Estimated by a model fitted to DFT

- ZrNi<sub>3</sub>(0001) (P6<sub>3</sub>/mmc) deposited on Ti<sub>3</sub>O(0001) (P-31c): ML-predicted r2SCAN+rVV10 interfacial work of separation 4.56 J/m²
- Ta(110) on Al-terminated Ta<sub>2</sub>AlC(0001): ML-predicted r2SCAN+rVV10 (remark: this method has passed no lab check, and failed one on pairs that react) interfacial work of separation 4.39 J/m²
- Re(0001) on PtSi(210): ML-predicted r2SCAN+rVV10 (remark: this method has passed no lab check, and failed one on pairs that react) interfacial work of separation 3.31 J/m²
- Co(111) (Fm-3m) deposited on HfSe<sub>3</sub>(001) (P2<sub>1</sub>/m): ML-predicted r2SCAN+rVV10 (remark: this method failed a lab check: work of separation) interfacial work of separation 1.5 J/m²